However they are worded, all statements below give machine-learned estimates of the named method's results, not calculations or measurements. Some random noise has been added.

With exchange and correlation described by surrogate HSE06, the neutral-state binding energy for one Bi atom in place of a host F atom and Li substituting for Ca in adjacent positions in the CaF2 lattice is 4.7 eV.
For a system consisting of an interstitial O atom adjacent to substitutional Sb on the Te site in ZnTe, the surrogate HSE06 defect-pair binding energy (all species neutral, positive for attraction) is 1.36 eV.
Evaluating the defect binding energy (pair and separate parts all uncharged, positive means bound) for an extra W atom between lattice sites and P on the Sn sublattice side by side in SnO2 with surrogate HSE06 gives 2.36 eV.
Note on an interstitial Mn atom paired with a single P atom replacing O at nearest-neighbour distance in orthorhombic Si2N2O: complex binding energy (sum of the two neutral formation energies minus that of the neutral pair) with surrogate HSE06 is about 4.6 eV.
With the surrogate HSE06 functional, the binding energy (cost of moving the two defects far apart, all species neutral) for the nearest-neighbour pair of Cl occupying one O site and a single Si atom replacing O in Cu2O works out to 2.15 eV.
Note that the surrogate HSE06 binding energy (neutral pair relative to its separate neutral parts, positive if bound) for a single B interstitial paired with a single Se atom replacing O at nearest-neighbour distance in ZrSiO4 is 0.04 eV.
With surrogate HSE06, the association energy (energy released on pairing, with all species neutral) for the 1NN complex of Co at a site normally held by In with one Nb atom in place of a host In atom in InP (F-43m) is 0.62 eV.
We consider the 1NN complex of the Li_Be substitutional defect with one F atom in an interstitial position in BeO (P63mc), for which the surrogate HSE06 binding energy (drop in energy from two distant neutral defects to one neutral pair) is 3.4 eV.
With exchange and correlation described by surrogate HSE06, the neutral-pair binding energy (positive when the pair is more stable than its separate neutral parts) for the N monovacancy adjacent to one Bi atom in place of a host N atom in AlN (P63mc) is 1.1 eV.
For a system consisting of the 1NN complex of the Ti interstitial with one Ta atom in an interstitial position in GaAs (F-43m), the surrogate HSE06 pairing energy (isolated neutral defects minus neutral pair, positive if bound) is 1.2 eV.
Note that the surrogate HSE06 binding energy (energy released when two neutral defects form a neutral pair) for the nearest-neighbour pair of Hf at an interstitial site and interstitial Co in θ-Al2O3 is 2.3 eV.
Note that the surrogate HSE06 complex binding energy (sum of the two neutral formation energies minus that of the neutral pair) for a complex of P at a site normally held by O and substitutional Si on the O site at nearest-neighbour separation in hexagonal La2O3 is 0.22 eV.
If surrogate HSE06 is used for substitutional Si on the O site and Si at a site normally held by O in adjacent positions in the SnO2 lattice, the resulting pair binding strength (energy by which the neutral pair lies below its separate neutral constituents) is about -1.5 eV.
For the Cr_In substitutional defect as a nearest neighbour of a vacancy on the In sublattice in zinc-blende InP, the surrogate HSE06 binding energy (drop in energy from two distant neutral defects to one neutral pair) is 0.8 eV.
For the 1NN complex of the P_C substitutional defect with a single Ge atom replacing Si in 4H-SiC, surrogate HSE06 gives the binding energy (drop in energy from two distant neutral defects to one neutral pair) as 1.3 eV.
Surrogate HSE06 | H at a site normally held by F with Cl at an interstitial site as its nearest neighbour in fluorite CaF2 (remark: all defects neutral) | defect-pair binding energy | 3.9 eV
